Neural-network predictions for possibly hypothetical materials (not first-principles results)

Calculations on LiLuMg₆ intermetallic [P4̄3m, #215] with ML-DFT (r2SCAN) yield an unscreened plasma frequency of 4.70 eV.

Calculations on CaCd intermetallic [Pm3̄m, #221] with ML-DFT (r2SCAN) yield an unscreened plasma frequency of 6.42 eV.

With ML-DFT (r2SCAN), we obtain for Mg₁₂ZnPd₁₂Au₇ intermetallic [P4/nmm, #129] an unscreened plasma frequency of 5.71 eV.

With ML-r2SCAN+rVV10, we obtain for CaPb₅ intermetallic [Cmmm, #65] an unscreened plasma frequency of 5.89 eV.